Machine-learning estimates for materials that may not exist (not first-principles results)

ML-r2SCAN run on DyScB [P4/nmm], (210) surface finished: surface energy = 1.28 J/m²
ML-r2SCAN+U run on monoclinic Pb5Cr3Te16 [Cm, #8] finished: predicted band gap = 0.00 eV